Machine-learning estimates, not calculations

{"compound": "cubic YbHg(110)/cubic SrPo(100) stack", "method": "surrogate r2SCAN+rVV10", "remark": "this method failed a lab check: work of separation", "work of separation (WoS) [J/m²]": 0.9}
{"compound": "tetragonal NdOBr(001)/rhombohedral AgScO2(01-12) stack", "method": "surrogate r2SCAN+rVV10", "work of separation (WoS) [J/m²]": 0.4}
{"compound": "VSi2(0001)/Ga(010) interface", "method": "surrogate r2SCAN+rVV10", "remark": "this method has passed no lab check, and failed one on pairs that react", "interfacial cleavage energy [J/m²]": 2.3}
{"compound": "P213 RuSi(100) on Pm-3m Ca3BiN(110)", "method": "surrogate r2SCAN+rVV10", "work of separation (WoS) [J/m²]": 1.6}
{"compound": "tetragonal NbP(101)/tetragonal WB(001) stack", "method": "surrogate r2SCAN+rVV10", "work of separation (WoS) [J/m²]": 3.5}
{"compound": "P63/mmc MnSb(10-10) on Pm-3m VTc(111)", "method": "surrogate r2SCAN+rVV10", "work of separation (WoS) [J/m²]": 3.2}
{"compound": "orthorhombic AuSn4(001)/cubic PtAl(100) stack", "method": "surrogate r2SCAN+rVV10", "work of separation (WoS) [J/m²]": 1.6}
{"compound": "Y-terminated YB2(11−21)/K(110) interface", "method": "surrogate r2SCAN+rVV10", "remark": "this method has passed no lab check, and failed one on pairs that react", "interfacial cleavage energy [J/m²]": 0.6}
{"compound": "monoclinic LaTaO4(100)/rhombohedral ZnSnO3(11-20) stack", "method": "surrogate r2SCAN+rVV10", "work of separation (WoS) [J/m²]": 1.4}
{"compound": "TiO2(110) [P42/mnm]/cubic SrZrO3(110) stack", "method": "surrogate r2SCAN+rVV10", "work of separation (WoS) [J/m²]": 1.1}
{"compound": "cubic ZnCr2O4(100)/cubic KH(100) stack", "method": "surrogate r2SCAN+rVV10", "work of separation (WoS) [J/m²]": 1.4}
{"compound": "Fm-3m HfC(100) on Fd-3m YRh2(100)", "method": "surrogate r2SCAN+rVV10", "work of separation (WoS) [J/m²]": 2.7}
{"compound": "cubic YSe(100)/cubic ScNiSb(100) stack", "method": "surrogate r2SCAN+rVV10", "remark": "this method failed a lab check: work of separation", "work of separation (WoS) [J/m²]": 1.2}
{"compound": "monoclinic Gd3BiO3(100)/cubic GaAs(100) stack", "method": "surrogate r2SCAN+rVV10", "work of separation (WoS) [J/m²]": 1.1}
{"compound": "C2/c Pd5B2(100) on R-3c RhF3(01-12)", "method": "surrogate r2SCAN+rVV10", "remark": "this method failed a lab check: work of separation", "work of separation (WoS) [J/m²]": 1.9}
{"compound": "Pm-3m Ni3Ge(111) on P-4m2 InGaSb2(100) [zincblende (110)]", "method": "surrogate r2SCAN+rVV10", "remark": "this method failed a lab check: work of separation", "work of separation (WoS) [J/m²]": 1.9}
{"compound": "cubic ZrRh3(110)/hexagonal YSi2(10-11) stack", "method": "surrogate r2SCAN+rVV10", "work of separation (WoS) [J/m²]": 4.4}
{"compound": "hexagonal SrPd5(10-10)/cubic RbCaF3(100) stack", "method": "surrogate r2SCAN+rVV10", "remark": "this method failed a lab check: work of separation", "work of separation (WoS) [J/m²]": 0.7}
{"compound": "hexagonal Ti3Al(0001)/tetragonal HfH2(101) stack", "method": "surrogate r2SCAN+rVV10", "work of separation (WoS) [J/m²]": 3.4}
{"compound": "orthorhombic NiSi(011)/cubic Ir(111) stack", "method": "surrogate r2SCAN+rVV10", "work of separation (WoS) [J/m²]": 4.3}
{"compound": "cubic TiPtSn(110)/tetragonal GeO2(110) stack", "method": "surrogate r2SCAN+rVV10", "work of separation (WoS) [J/m²]": 1.9}
{"compound": "C2/m TiO(001) on P4mm BaTiO3(210)", "method": "surrogate r2SCAN+rVV10", "remark": "this method failed a lab check: work of separation", "work of separation (WoS) [J/m²]": 2.7}
{"compound": "cubic ScRh3(100)/orthorhombic Cu3Sn(001) stack", "method": "surrogate r2SCAN+rVV10", "work of separation (WoS) [J/m²]": 3.7}
{"compound": "hexagonal Ti2GaN(0001)/tetragonal Zr3Si(100) stack", "method": "surrogate r2SCAN+rVV10", "work of separation (WoS) [J/m²]": 3.6}